Estimated by a model fitted to DFT

- InGaO3(0001) (P63/mmc) with an Au(110) (Fm-3m) overlayer: ML-predicted r²SCAN+rVV10 (remark: this method failed a lab check: work of separation) work of separation (WoS) 0.99 J/m^2
- ZnRh2O4(100) (Fd-3m) with a Cr3C2(001) (Pnma) overlayer: ML-predicted r²SCAN+rVV10 (remark: this method failed a lab check: work of separation) work of separation (WoS) 4.03 J/m^2
- Fm-3m Pd(111) on Pnma Ni2Si(100): ML-predicted r²SCAN+rVV10 work of separation (WoS) 4.15 J/m^2
- Nb(110) on top of NbSi2(11−21): ML-predicted r²SCAN+rVV10 (remark: this method has passed no lab check, and failed one on pairs that react) interfacial cleavage energy 4.19 J/m^2